Values estimated by a neural network (not simulated directly):

Formula	Space group	Functional	Predicted electronic band gap [eV]
RbAl2Ti2NbO10	Amm2	ML-HSE06	4.64
K₅Te₃	I4/m	ML-G0W0 with spin-orbit coupling	1.92
LiAsF6	P63/m	ML-HSE06	8.38
KGaF₃	Pm3̄m	ML-HSE06	3.61
GdYO₃	Imma	ML-HSE06	5.01
Li₄MnW₃O₁₂	P2	ML-HSE06	3.18
Cd3Ga2S6	Fdd2	ML-HSE06	2.69
TlAlGeO4	P31c	ML-HSE06	5.17
NpGe2Cl8	C2/m	ML-HSE06	2.57
ordered Sn₀.₂₅Si₀.₇₅C	P6₃mc	ML-DD-RSH-CAM with spin-orbit coupling	2.98
Ag8CeSe6	Pmn21	ML-HSE06	0.91
HgGeTe	Pnma	ML-HSE06	0.00
ZnSO4	P21/c	ML-HSE06	6.34
K₆CeGdP₄S₁₆	P2₁/c	ML-HSE06	3.42
NpNH	C2/c	ML-HSE06	1.23
Ba₄As₂Sb	I4̄2d	ML-HSE06	0.00
Ga₃SbAs₂	C2	ML-HSE06	1.15
BiSc₃(BO₃)₄	R32	ML-HSE06	5.28
Al₄GeTe₇	P3m1	ML-HSE06	1.75
LiYAg₁₅Cr₈As₇Se₃₂	P1	ML-HSEsol	0.48
K3NaAg8O16	R3m	ML-HSE06	0.05
SrWO₄	C2/c	ML-HSE06	5.62
Sr₃CoTaO₇	Fmm2	ML-HSE06	2.02
Ti₄WO₁₁	Pmm2	ML-HSE06	3.16
In₂Rh₃O₈	P3m1	ML-HSE06	0.04
V₂CuSiN	P2₁/m	ML-HSE06	0.00
Ba₃PuTc₂N₈	P3̄m1	ML-HSE06	1.81
Ag₂HgSiSe₃S	Pmn2₁	an ML model of an optimally tuned hybrid with spin-orbit coupling	1.39
CrGeTeO₈	C222₁	ML-HSE06	3.51
Na2Y2La2TeO10	P21/c	ML-G0W0 with spin-orbit coupling	5.79
CaAl₄PbSe₈	I422	ML-HSE06	3.17
TiBi₄	P4/mcc	ML-HSE06	0.00